Estimates for ideal, clean interfaces

Task: estimate the surrogate r²SCAN+rVV10 result for Co(0001) on V-ended VB2(0001) (aluminium diboride structure) (remark: this method has passed no lab check, and failed one on pairs that react).
Answer: reversible work per unit area to separate the interface into two free surfaces 5.35 J m-2

Q: What does surrogate r²SCAN+rVV10 give for Ta4N5(100)/GdSb(100)?
A: The work per unit area to separate the interface into two free surfaces is 2.13 J m-2.

Task: estimate the surrogate r²SCAN+rVV10 result for YZn(100)/AcH2(111).
Answer: work per unit area to separate the interface into two free surfaces 1.73 J m-2

Q: What does surrogate r²SCAN+rVV10 give for AlSb(110)/cubic C(111)?
A: The work per unit area to separate the interface into two free surfaces is 3.28 J m-2.